Estimates, from a fitted model

# ML-estimated optical dielectric constant; ML-estimated band gap [eV]; ML-estimated volume per atom V₀ [Å³]
Lu₀.₃₈Sm₀.₆₂VO₄ = 4.0, 3.59, 13.62
O8 Ti1 W2 = 3.6, 3.44, 16.56
Al₀.₂₃In₀.₀₁₆Ag₀.₀₀₄Ga₀.₇₅N (P6₃mc) = 4.8, 3.63, 11.31
Cd2 F10 Ni2 Zn1 = 2.3, 5.70, 12.17
S6 Sn2 Tl2 Zn1 = 6.2, 2.11, 26.0
Ca1 Cl2 O2 Sr2 = 3.2, 5.74, 20.2
Al1 As2 B1 (P6₃mc) = 9, 1.73, 17.86
BaGaO4Pr (I4/mmm) = 4.1, 4.59, 14.70
Ge2 La2 S7 = 5.8, 2.71, 24.2
Al₀.₂₃Ga₀.₆₇₅In₀.₀₂Au₀.₀₇₅N = 5.1, 2.76, 11.58
Cu1 O3 Ti1 = 4.9, 2.52, 10.98
La1 Nb1 O3 = 7.0, 0.81, 13.19
Se8 Sn1 V4 = 14, 0.18, 20.7
Bi12 C1 O20 = 5.7, 3.13, 15.70
PbZr₀.₁₉Ti₀.₈₁O₃ = 5.8, 3.76, 13.13
Al1 Cl6 Co1 (R-3) = 3.4, 3.09, 22.7